formula  space group  theory  static dielectric constant κ
PtS2  R-3m  ML-r2SCAN and r2SCAN+rVV10  12
spinel NiCr2O4  Fd-3m  ML-PBEsol+U  11